# Output of a DFT surrogate for materials that may not exist

orthorhombic P₂H₃Br₅O₂ (P2₁2₁2₁) | ML-r²SCAN+rVV10 | electron effective mass along c: 4 m0
rhombohedral SrCrTi(AsO₄)₃ (R3c) | ML-r²SCAN+U | electron effective mass along c: 9 m0
rhombohedral Sr₃Ni₂O₈ (R3̄m) | ML-r²SCAN+U | electron effective mass along c: 4 m0
monoclinic GaSb₇(PO₄)₈ (Cm) | ML-DFT-r2SCAN | electron effective mass along c: 2.1 m0
orthorhombic TlAu₃TeS (Fmm2) | ML-r²SCAN+rVV10 | electron effective mass along c: 0.3 m0
rhombohedral Lu₄Ge₃S₁₂ (R3c) | ML-DFT-r2SCAN | electron effective mass along c: 2.3 m0
tetragonal SrAu₂S₂ (I4₁/amd) | ML-DFT-r2SCAN | electron effective mass along c: 0.5 m0
Mn4Cd4Te7O (C2/c) | ML-r²SCAN+rVV10 | electron effective mass along c: 0.4 m0
orthorhombic La₄MnO₈ (Cmmm) | ML-r²SCAN+U | electron effective mass along c: 4 m0
AgZn6AlTe2S6 (Cm) | ML-DFT-r2SCAN | electron effective mass along c: 0.21 m0
rhombohedral ordered ZnTe₀.₂₅S₀.₇₅ (R3m) | ML-DFT-r2SCAN | electron effective mass along c: 0.23 m0
orthorhombic ordered Cs₀.₁₅Rb₀.₄₅Na₀.₃Li₀.₁Br (Immm) | ML-r²SCAN+rVV10 | electron effective mass along c: 0.4 m0
Cr2GeO5 (P41) | ML-r²SCAN+U | electron effective mass along c: 2.7 m0
monoclinic NaZn₂Ga₃SiO₉ (P2₁) | ML-DFT-r2SCAN | electron effective mass along c: 0.4 m0
BiYO3 (R-3c) | ML-DFT-r2SCAN | electron effective mass along c: 0.6 m0
orthorhombic dicesium zinc tetrachloride (Pna2₁) | ML-r²SCAN+rVV10 | electron effective mass along c: 0.4 m0
tetragonal ordered K₀.₆Rb₀.₄Cd₀.₆Hg₀.₄PS₄ (I4̄) | ML-r²SCAN+rVV10 | electron effective mass along c: 1.0 m0
Sc2SnSe5 (P-1) | ML-r²SCAN+rVV10 | electron effective mass along c: 0.6 m0
orthorhombic CaBiCrO₅ (Pbca) | ML-r²SCAN+U | electron effective mass along c: 6 m0
orthorhombic Cu₂MgGeTe₄ (Fmm2) | ML-r²SCAN+rVV10 | electron effective mass along c: 0.3 m0
rhombohedral CeZnAsN (R3̄m) | ML-DFT-r2SCAN | electron effective mass along c: 9 m0
tetragonal BaSr₂Zr₂O₇ (I4/mmm) | ML-DFT-r2SCAN | electron effective mass along c: 1.9 m0
trigonal S₃Br₂ClO₉F₃ (P3m1) | ML-r²SCAN+rVV10 | electron effective mass along c: 8 m0
triclinic ordered CsTiTe₀.₅Se₁.₅S (P1) | ML-r²SCAN+rVV10 | electron effective mass along c: 1.8 m0
tetragonal MgWGe₄O₁₀ (P4/ncc) | ML-r²SCAN+U | electron effective mass along c: 1.2 m0
rhombohedral CsNa₂YBr₆ (R3) | ML-r²SCAN+rVV10 | electron effective mass along c: 12 m0
orthorhombic ordered Mg₀.₆Zn₀.₄O (Cmcm) | ML-DFT-r2SCAN | electron effective mass along c: 0.3 m0
orthorhombic Sr₃SnSe₄ (Cmmm) | ML-r²SCAN+rVV10 | electron effective mass along c: 0.4 m0
trigonal Sc₂GeF₆ (P3̄m1) | ML-DFT-r2SCAN | electron effective mass along c: 6 m0
orthorhombic AlGdGeO₄ (Pnma) | ML-DFT-r2SCAN | electron effective mass along c: 1.8 m0
rhombohedral AcMgGeCl (R3̄m) | ML-r²SCAN+rVV10 | electron effective mass along c: 1.4 m0
monoclinic Bi₂CuPdO₆ (P2₁/c) | ML-DFT-r2SCAN | electron effective mass along c: 1.7 m0